# Neural-network predictions for real and hypothetical materials (not first-principles results)

ML-r2SCAN+rVV10 with HSE06 band edges run on Ag3VSe3S (R3m, rhombohedral), Hf_V, growth conditions most conducive to defect formation (remark: further charges may be stable) finished: formation energy with Fermi level in mid gap = 1.02 eV
an ML model of the study of a defect (r2SCAN+rVV10, against HSE06's band edges) run on ordered In0.75Al0.25As (P-43m, cubic), F_i (remark: further charges may be stable) finished: defect's formation energy in mid-gap, under the growth that favours it = 1.79 eV